Predictions of a model fitted to DFT for possibly hypothetical materials (not calculations)

ML-r2SCAN run on Sc2Cu2Ge3 [Cmcm] finished: imaginary dielectric function ε2 (interband only) at 3 eV = 18
ML-r2SCAN run on GeTa₂Ru [Immm] finished: imaginary dielectric function ε2 (interband only) at 3 eV = 22
ML-r2SCAN run on CaTi2Mn2N7 [Immm] finished: imaginary dielectric function ε2 (interband only) at 3 eV = 11
ML-r²SCAN+rVV10 run on BaSr₃Pt [Cmc2₁] finished: imaginary dielectric function ε2 (interband only) at 3 eV = 3.2
ML-r2SCAN run on Y6IrRh2 [Cmc21] finished: imaginary dielectric function ε2 (interband only) at 3 eV = 13
ML-r2SCAN run on NbOsCo11 [C2/m] finished: imaginary dielectric function ε2 (interband only) at 3 eV = 22
ML-r2SCAN run on Ba₈In₂Au₃ [Cmmm] finished: imaginary dielectric function ε2 (interband only) at 3 eV = 5.6
ML-r2SCAN run on PdAgZn₄ [C2/m] finished: imaginary dielectric function ε2 (interband only) at 3 eV = 11
ML-r2SCAN run on YCo₄B₂ [P4₂/mnm] finished: imaginary dielectric function ε2 (interband only) at 3 eV = 13
ML-r2SCAN run on Pt₃Cu₂Zn [P-3m1] finished: imaginary dielectric function ε2 (interband only) at 3 eV = 11
ML-r2SCAN run on Ba₂Pt₂Cu [C2/c] finished: imaginary dielectric function ε2 (interband only) at 3 eV = 11
ML-r2SCAN run on VW₅Mo₄ [P4/mmm] finished: imaginary dielectric function ε2 (interband only) at 3 eV = 22
ML-r2SCAN run on Nb4CoGa [P4/mcc] finished: imaginary dielectric function ε2 (interband only) at 3 eV = 20
ML-r2SCAN run on Ag₅GaAl₆ [C2/m] finished: imaginary dielectric function ε2 (interband only) at 3 eV = 12
ML-r2SCAN run on Sr10Y3Al27Cu [Cmcm] finished: imaginary dielectric function ε2 (interband only) at 3 eV = 15
ML-r2SCAN run on LaZr₅Zn₄ [P4/mmm] finished: imaginary dielectric function ε2 (interband only) at 3 eV = 15